Properties predicted by machine learning for materials that may not exist:

Crystal; Symmetry; System; Method; Remark; Result
Nb₃Os/N-terminated diamond (110) contact; -; -; ML-r2SCAN with HSE06 band edges; this method failed a lab check; electron barrier 2.69 eV
Zn₄In₄Cu₃Rh₂Au₃; Pmmm; -; ML-DFT (r2SCAN); -; bulk modulus 123 GPa
Ti₄Ni₃Rh intermetallic; R3̄m; -; ML-DFT (r2SCAN); -; bulk modulus 174 GPa
NH₄Li(H₂PO₄)₂; P2₁/c; carbon-on-nitrogen substitution; ML-hybrid DFT (HSE06); further charges may be stable; transition level above valence band (0/-1) 4.36 eV
BeSiSb2; I-42d; (100) surface; ML-DFT (r2SCAN); -; surface energy 0.86 J/m²
LaSc₀.₂₅Lu₀.₇₅O₃/PbZr₀.₅Ti₀.₅O₃ heterojunction on LaInO₃(001); -; -; an ML model of a dielectric-dependent hybrid with spin–orbit coupling; this method failed a lab check; electron barrier from the first layer into the second -2.80 eV
Bi₄Ti₃O₁₂ (bismuth titanium oxide); Pc; bismuth antisite on the titanium site, under the most favorable growth conditions for the defect; ML-r2SCAN with HSE06 band edges; further charges may be stable; formation energy with Fermi level in mid gap 1.02 eV
LaRu₂P₂ (lanthanum ruthenium phosphide); I4/mmm; -; ML-DFT (r2SCAN); -; resistivity at 300 K 39.9 μΩ cm